ML estimates for known or invented materials (not simulated directly).

ML-r²SCAN+rVV10 predicts that the Ba (110)/LiYF4 (101) (scheelite type) interface (remark: this method failed a lab check) has a work of separation of 0.53 J/m².

ML-r²SCAN+rVV10 predicts that Pd(111) on HfC(001) (rock salt structure) (remark: this method failed a lab check) has a work of separation of 3.27 J/m².

ML-r²SCAN+rVV10 gives the AgMg (110)/Si3N4 (0001) (α-silicon nitride structure) interface (remark: this method failed a lab check) a work of separation of 1.75 J/m².

ML-r²SCAN+rVV10 gives NiAl(110) on RuO2(100) (rutile structure) (remark: this method failed a lab check) a work of separation of 2.95 J/m².

ML-r²SCAN+rVV10 predicts that the Al (111)/Al-terminated Ta2AlC (0001) (211 MAX type) interface (remark: this method failed a lab check) has a work of separation of 2.47 J/m².

ML-r²SCAN+rVV10 gives the Cu3Au (111)/MoB (112) (α-MoB type) interface (remark: this method failed a lab check) a work of separation of 3.24 J/m².

ML-r²SCAN+rVV10 gives the Re (0001)/NaCl (001) (rock salt type) interface (remark: this method failed a lab check) a work of separation of 0.44 J/m².

ML-r²SCAN+rVV10 gives Cd(0001) on GeO2(100) (rutile structure) (remark: this method failed a lab check) a work of separation of 0.50 J/m².

ML-r²SCAN+rVV10 gives the V (110)/Nb-terminated Nb2AlC (0001) (211 MAX type) interface (remark: this method failed a lab check) a work of separation of 5.08 J/m².

ML-r²SCAN+rVV10 gives the Be (0001)/MoN (10−10) (δ-MoN type) interface (remark: this method failed a lab check) a work of separation of 2.56 J/m².

ML-r²SCAN+rVV10 gives the Ca (001)/YF3 (010) (β-YF3 type) interface (remark: this method failed a lab check) a work of separation of 0.49 J/m².

ML-r²SCAN+rVV10 predicts that Cr(110) on Sc2Si2O7(110) (thortveitite structure) (remark: this method failed a lab check) has a work of separation of 1.52 J/m².